Learned estimates of DFT results for possibly hypothetical materials.

rhombohedral YIn3 in R-3m, neutral vacancy on the In sublattice, in the indium-rich limit | ML-r2SCAN | defect formation energy 0.8 eV
orthorhombic SrNb2O6 in Pbam, neutral vacancy on the Sr sublattice, in the strontium-rich limit | ML-r2SCAN | defect formation energy 10.6 eV
tetragonal ZrTaMn2HgO9 in P42/mnm, neutral vacancy on the O sublattice, in the oxygen-rich limit | ML-r2SCAN | defect formation energy 2.2 eV
Na5Y6C5N6 in P-3m1, neutral N vacancy, N-rich | ML-r2SCAN | defect formation energy 3.2 eV
tetragonal Sr7PtSn8O24 in P4/mmm, neutral vacancy on the O sublattice, in the oxygen-rich limit | ML-r2SCAN | defect formation energy 4.0 eV
tetragonal Si2H2S3 in P-421c, neutral vacancy on the H sublattice, in the hydrogen-rich limit | ML-r2SCAN+rVV10 | defect formation energy 1.7 eV
K3ReO2(CN)4 in P-1, neutral N vacancy, N-rich | ML-r2SCAN | defect formation energy 2.7 eV
hexagonal Hf2TaN3 in P63/mmc, neutral vacancy on the Ta sublattice, in the tantalum-rich limit | ML-r2SCAN | defect formation energy 1.8 eV
V2FeCu10Pd5 in Pccm, neutral Pd vacancy, Pd-rich | ML-r2SCAN | defect formation energy 1.7 eV
cubic La3ScO6 in Ia-3, neutral vacancy on the O sublattice, in the oxygen-rich limit | ML-HSE06 | defect formation energy 6.0 eV
triclinic HCdP3O9 in P-1, neutral vacancy on the H sublattice, in the hydrogen-rich limit | ML-r2SCAN | defect formation energy 4.1 eV
monoclinic MgZrAs2Se6 in Pm, neutral vacancy on the Zr sublattice, in the zirconium-rich limit | ML-r2SCAN+rVV10 | defect formation energy 6.3 eV
tetragonal YMnFeB2 in I-4m2, neutral vacancy on the B sublattice, in the boron-rich limit | ML-r2SCAN | defect formation energy 2.3 eV
orthorhombic Ag2SnTeS2 in Imm2, neutral vacancy on the Ag sublattice, in the silver-rich limit | ML-r2SCAN | defect formation energy 0.6 eV
monoclinic La2BN3 in P21/c, neutral vacancy on the N sublattice, in the nitrogen-rich limit | ML-r2SCAN | defect formation energy 3.3 eV
rhombohedral MnHf3Te8 in R-3m, neutral vacancy on the Te sublattice, in the tellurium-rich limit | ML-r2SCAN+rVV10 | defect formation energy 1.8 eV
Ni7PdAl2 in P4/m, neutral Al vacancy, Al-rich | ML-r2SCAN | defect formation energy 3.3 eV
orthorhombic Nd4GaSbS9 in Aea2, neutral vacancy on the S sublattice, in the sulfur-rich limit | ML-r2SCAN | defect formation energy 2.3 eV
monoclinic Mg13Rh in C2/m, neutral vacancy on the Rh sublattice, in the rhodium-rich limit | ML-r2SCAN | defect formation energy 2.5 eV
GaTaPt in R-3m, neutral Ga vacancy, Ga-rich | ML-r2SCAN+rVV10 | defect formation energy 2.8 eV
cubic Sc2V2O7 in Fd-3m, neutral vacancy on the O sublattice, in the oxygen-rich limit | ML-r2SCAN+U | defect formation energy 2.8 eV
tetragonal Y5Au3 in I4/mcm, neutral vacancy on the Au sublattice, in the gold-rich limit | ML-r2SCAN | defect formation energy 2.5 eV
KSn2Cl5 in I4/mcm, neutral Cl vacancy, Cl-rich | ML-r2SCAN+rVV10 | defect formation energy 3.3 eV
cubic Mo3Ba2As in P4132, neutral vacancy on the As sublattice, in the arsenic-rich limit | ML-r2SCAN | defect formation energy 3.7 eV
cubic TaN in Fm-3m, neutral vacancy on the N sublattice, in the nitrogen-rich limit | ML-r2SCAN | defect formation energy 0.9 eV
tetragonal PdZn2Be6 in I4/mmm, neutral vacancy on the Zn sublattice, in the zinc-rich limit | ML-r2SCAN+rVV10 | defect formation energy 1.0 eV
Sc4Se5S in C2/m, neutral S vacancy, S-rich | ML-r2SCAN+rVV10 | defect formation energy 4.5 eV
Na3Y3Si3Te8O4 in C222, neutral O vacancy, O-rich | ML-r2SCAN | defect formation energy 5.9 eV
Ba2CaMoO6 in I4/m, neutral Ba vacancy, Ba-rich | ML-r2SCAN+rVV10 | defect formation energy 9.1 eV
tetragonal IrPd2Pt2 in I4/mmm, neutral vacancy on the Pt sublattice, in the platinum-rich limit | ML-r2SCAN | defect formation energy 1.2 eV
orthorhombic FrYHgSe3 in Cmcm, neutral vacancy on the Hg sublattice, in the mercury-rich limit | ML-r2SCAN+rVV10 | defect formation energy 2.0 eV
cubic Pd4H3 in Pm-3m, neutral vacancy on the Pd sublattice, in the palladium-rich limit | ML-r2SCAN | defect formation energy 0.7 eV